To the reader: each result here is what a machine-learned model estimates the named functional would give, not a calculation or measurement. Some random noise has been added.

Within estimated HSE06, the neutral-pair binding energy for Hf occupying one Ge site and interstitial Ni in adjacent positions in the SiGe, ordered as zinc blende (the real alloy is random) lattice comes to about 1.0 eV.
For the binding energy (drop in energy from two distant neutral defects to one neutral pair) of the nearest-neighbour pair of the H-on-Si substitution and Al at a site normally held by Ge in SiGe (F-43m), estimated HSE06 yields 1.12 eV.
Result for the Re_Ge substitutional defect immediately neighbouring a substitutional Mg atom in Ge, estimated HSE06 level, defect-pair binding energy (all species neutral, positive for attraction): about 1.2 eV.
With the estimated HSE06 functional, the pairing energy (isolated neutral defects minus neutral pair, positive if bound) for a single Ta atom replacing Si directly beside Zr on a host lattice site in Si (Fd-3m) works out to 2.8 eV.
The short answer is that the estimated HSE06 pairing energy (isolated neutral defects minus neutral pair, positive if bound) for a defect pair in SiGe (F-43m) with Li substituting for Ge next to the La_Si substitutional defect is 3.10 eV.
For one Ru atom in an interstitial position next to an extra Co atom between lattice sites in Si, the pair dissociation energy (energy needed to split the neutral pair into isolated neutral defects) expected from estimated HSE06 is about 0.89 eV.
The interstitial-to-cluster binding energy that estimated HSE06 assigns to an interstitial H atom added to a complex of one vacancy and four Te on adjoining lattice sites in silicon (remark: all defects neutral) is 0.7 eV.
The estimated HSE06 number for the defect binding energy (pair and separate parts all uncharged, positive means bound) of the Co-on-Ge substitution adjacent to one H atom in place of a host Ge atom in germanium is 1.2 eV.
Question: For the dopant-decorated vacancy NV in Si after capturing interstitial B (remark: all defects neutral), what is the binding energy of the added interstitial in estimated HSE06? Answer: 5.6 eV.
Here the trap binding energy (last interstitial only, all species neutral, positive if trapped) for Ge (Fd-3m) containing an interstitial Cl atom attached to a vacancy decorated with one Bi on adjacent substitutional sites is given by estimated HSE06 as about 2.3 eV.
Result for N substituting for Si adjacent to one As atom in place of a host Ge atom in SiGe, ordered as zinc blende (the real alloy is random) (remark: all defects neutral), estimated HSE06 level, defect-defect binding energy: 1.2 eV.
If you need the total binding energy for a complex of one vacancy and one Ga and three Bi on adjoining lattice sites in Si (Fd-3m) (remark: all defects neutral), estimated HSE06 gives 6.6 eV.
System: the nearest-neighbour pair of substitutional Li and a single O interstitial in Ge (Fd-3m); functional: estimated HSE06; binding energy (separated minus paired, all defects neutral): about 1.29 eV.
Next is a substitutional Cl atom adjacent to the Ag_i defect in germanium, where estimated HSE06 puts the binding energy (drop in energy from two distant neutral defects to one neutral pair) at 1.94 eV.
The table lists the estimated HSE06 pairwise binding energy for SiGe (F-43m) with a single Mg atom replacing Si sitting right next to a single Ba atom replacing Ge (remark: all defects neutral) as 2.0 eV.
The estimated HSE06 functional places the interstitial detachment energy (cost of moving the added interstitial far from the cluster, all species neutral) for the defect in Si made by adding the B interstitial to a monovacancy with three Ga substituted in its first shell at 4.6 eV.
What does estimated HSE06 give for the defect-defect binding energy of Se on the Ge sublattice immediately neighbouring an interstitial Mn atom in SiGe, ordered as zinc blende (the real alloy is random) (remark: all defects neutral)? 1.1 eV.
